{"formula": "Cs3Ba3H4W2I6Cl16", "sg": "P-1", "xc": "ML-HSE", "predicted bandgap [eV]": 1.1}
{"formula": "CuGaGeSiAs4", "sg": "I-4", "xc": "ML-GW (G0W0 from r²SCAN)", "predicted bandgap [eV]": 0.7}